A fitted model's guesses for materials that may not exist (not simulated directly).

At the ML-r2SCAN meta-GGA level, Au3Lu in contact with a-Al2O3 (remark: a learned potential made the glass) shows a rigid work of separation of 1.5 J/m2.

At the ML-r2SCAN meta-GGA level, SrZr in contact with a-HfO2 (remark: a learned potential made the glass) shows a rigid work of separation of 2.7 J/m2.

According to ML-r2SCAN meta-GGA, NiSc on amorphous ZrO2 (remark: a learned potential made the glass) has a rigid work of separation of 3.9 J/m2.

According to ML-r2SCAN meta-GGA, Pt3Ru in contact with a-Al2O3 (remark: a learned potential made the glass) has a rigid work of separation of 1.3 J/m2.

According to ML-r2SCAN meta-GGA, largely disordered Cd3Al in contact with a-SiO2 (remark: a learned potential made the glass) has a rigid work of separation of 0.3 J/m2.

According to ML-r2SCAN meta-GGA, RuSi3 in contact with a-SiO2 (remark: a learned potential made the glass) has a rigid work of separation of 0.5 J/m2.

At the ML-r2SCAN meta-GGA level, Os3Ti in contact with a-SiO2 (remark: a learned potential made the glass) shows a rigid work of separation of 1.7 J/m2.

According to ML-r2SCAN meta-GGA, Re3Ti in contact with a-Al2O3 (remark: a learned potential made the glass) has a rigid work of separation of 2.9 J/m2.

At the ML-r2SCAN meta-GGA level, crystalline IrV on amorphous ZrO2 (remark: a learned potential made the glass) shows a rigid work of separation of 3.7 J/m2.

At the ML-r2SCAN meta-GGA level, Y3Hf in contact with a-HfO2 (remark: a learned potential made the glass) shows a rigid work of separation of 3.9 J/m2.

According to ML-r2SCAN meta-GGA, HfCd on amorphous HfO2 (remark: a learned potential made the glass) has a rigid work of separation of 1.9 J/m2.

According to ML-r2SCAN meta-GGA, crystalline TiFeN2 in contact with a-SiO2 (remark: a learned potential made the glass) has a rigid work of separation of 0.7 J/m2.

According to ML-r2SCAN meta-GGA, crystalline NbTi in contact with a-HfSiO4 (remark: a learned potential made the glass) has a rigid work of separation of 3.0 J/m2.

According to ML-r2SCAN meta-GGA, Ba3Ag in contact with a-ZrO2, interfacial oxygen 4.5 nm⁻² (remark: a learned potential made the glass) has a rigid work of separation of 3.1 J/m2.

According to ML-r2SCAN meta-GGA, crystalline TiLaC2 in contact with a-Al2O3, interfacial oxygen 2 nm⁻² (remark: a learned potential made the glass) has a rigid work of separation of 3.1 J/m2.

According to ML-r2SCAN meta-GGA, largely disordered Sc3Ca in contact with a-HfO2 (remark: a learned potential made the glass) has a rigid work of separation of 4.2 J/m2.